At the ML-HSE06 level, FrGdZnSe3 [Cmcm] shows an electronic dielectric constant of 5.0.
At the ML-r2SCAN and r2SCAN+rVV10 level, RbSnSb [P-6m2] shows an electronic dielectric constant of 11.
According to ML-r²SCAN, Ag(C5F5N)(SCN) [P212121] has a r2SCAN electronic dielectric constant of 2.7.
At the ML-r²SCAN level, Ca1 Cl6 Zr1 [#164] shows a r2SCAN electronic dielectric constant of 3.0.
At the ML-r2SCAN+U+rVV10 and HSE06 level, TiO(SO$_4$) (titanium(IV) oxysulfate) [#85] shows an electronic dielectric constant of 3.6.
At the ML-r²SCAN level, C$_2$H$_6$O$_6$P$_2$Pu [#14] shows an electronic dielectric constant of 3.2.
According to ML-r²SCAN, Al1 Na1 Te2 [#140] has an electronic dielectric constant of 6.7.
According to ML-HSE06, Br5 Rb2 Sb1 [#107] has an electronic dielectric constant of 3.4.
According to ML-HSEsol, As3 La1 Mg3 [#185] has an electronic dielectric constant of 9.
At the ML-HSE06 level, Ge1 Na2 S3 [#2] shows an electronic dielectric constant of 3.8.
At the ML-HSE06 level, Cr2 Cu1 Ni1 O8 [#12] shows an electronic dielectric constant of 4.5.
At the ML-HSE06 level, FeSn2(BO3)2 [C2/m] shows an electronic dielectric constant of 4.4.
According to ML-HSE06, on the structure from r2SCAN, Ge2 O3 [#62] has a HSE06 electronic dielectric constant of 4.6.
According to ML-r²SCAN, La2 O12 Te3 [#164] has an electronic dielectric constant of 3.5.
According to ML-r²SCAN, Ba2 P2 Te6 [#14] has an electronic dielectric constant of 7.9.
At the ML-HSE06 level, Ga1 O2 [#15] shows an electronic dielectric constant of 3.1.
According to ML-HSE06, on the structure from r2SCAN+U, KRb3Fe4O8 [P-1] has a HSE06 electronic dielectric constant of 3.3.
At the ML-PBEsol+U level, RaGeO3 [Cmmm] shows an electronic dielectric constant of 3.5.
At the ML-r²SCAN level, Zr31RuO64 [P-42m] shows a r2SCAN electronic dielectric constant of 5.2.
At the ML-HSE06 level, lithium zinc vanadate [#91] shows an electronic dielectric constant of 4.2.
At the ML-r²SCAN level, FeBO$_3$ (iron(III) borate) [#63] shows a r2SCAN electronic dielectric constant of 5.1.
According to ML-HSE06, K2 Se2 Zn1 [#72] has an electronic dielectric constant of 3.9.
At the ML-r2SCAN and HSE06 level, F6 K1 Rb1 Tc1 [#2] shows an electronic dielectric constant of 2.1.
At the ML-HSE06 level, Al2 F12 Ga1 La1 [#5] shows an electronic dielectric constant of 2.0.
According to ML-r²SCAN, PrGeBO5 [P31] has a r2SCAN electronic dielectric constant of 3.5.
According to ML-HSE06, Fe3 Hf1 O10 Sn1 W1 [#61] has an electronic dielectric constant of 4.9.
At the ML-HSE06 level, Ca1 Cs1 In1 S3 [#63] shows an electronic dielectric constant of 4.2.
According to ML-r2SCAN+U, K4 O5 W1 [#79] has an electronic dielectric constant of 2.9.
At the ML-r²SCAN level, Sr3Ti4Cd2B2TeO19 [P-1] shows an electronic dielectric constant of 4.1.
At the ML-r²SCAN level, C$_{21}$H$_{15}$NO$_8$ [#1] shows an electronic dielectric constant of 3.0.
At the ML-r²SCAN level, I1 La1 N2 Pu1 [#166] shows an electronic dielectric constant of 8.
At the ML-HSE06 level, Ag1 F6 Tl3 [#12] shows an electronic dielectric constant of 3.1.